Surrogate-model predictions

Compound, System, Functional, Binding energy for C_La(+1) + H_i(+1) → C_La–H_i(+2) [eV]
rhombohedral LaAlO3, C on La's site next to interstitial H, ML-HSE06, 1.42